ML-HSE06 gives amorphous Al-Y-Sc-O-N (cation ratio Al:Y:Sc = 70:25:5, N/(N+O) = 0.25) (remark: a learned potential made the glass) an estimated band gap including tail states of 4.06 eV. ML-r2SCAN predicts that Cu$_8$Zn$_7$W$_{12}$O$_{48}$ (P1, #1) has a modulus of elasticity in shear of 39.3 GPa.